These notes report only estimates from a machine-learned model of what the named methods would give, not calculations or measurements. Some random noise has been added.

Method: ML-DFT-HSE06; property: binding energy (positive if they attract) (between neutral defects); structure: a vacancy of As next to interstitial Ag in cubic BAs (F-43m); value: about 5.6 eV.
The predicted pair binding energy for neutral pair from neutral constituents (energy cost of separating the pair) for the fluorine–sulfur complex (FSi–SSi) in Si (elemental silicon), using ML-DFT-HSE06, is 2.6 eV.
The ML-DFT-r2SCAN data give the interfacial work of separation (both surfaces relaxed, impurity retained by the one that binds it more strongly) for ruthenium aluminide (110) on bixbyite-type indium oxide (110) with an amount of F equivalent to 0.67 ML between them (remark: not checked against measurements) as 1.2 J/m².
If you need the complex binding energy (energy released on pairing) for neutral pair from neutral constituents for the Ta(i)-Cr(Si) complex in zinc-blende SiGe (compositionally ordered alloy), ML-DFT-HSE06 gives 2.5 eV.
The ML-DFT-HSE06 data give the association energy (neutral pair from neutral constituents, positive means attraction) for an Au–Co defect pair (Au(Al)–Co(i)) in 2H-aluminum nitride as about 5.22 eV.
With the ML-DFT-HSE06 functional, the pair binding energy (neutral pair from neutral constituents, energy released on pairing) for substitutional P neighboring substitutional Ni in α-germanium works out to 1.6 eV.
For an oxygen vacancy paired with germanium on the tin site in rutile SnO2 (P42/mnm), we find the ML-DFT-HSE06 binding energy of the complex (> 0 is attractive) for neutral pair from neutral constituents to be about 0.68 eV.
Density functional theory with ML-DFT-HSE06 puts the binding energy (neutral pair from neutral constituents, positive if bound) for Pt on Hf's site next to Te on O's site in HfZrO4 (Pc, an ordered alloy) at about 2.2 eV.
For reference, the ML-DFT-HSE06 stepwise interstitial binding energy for germanium containing a single Nb interstitial attached to a monovacancy with three Si substituted in its first shell (remark: all defects neutral) is 3.7 eV.
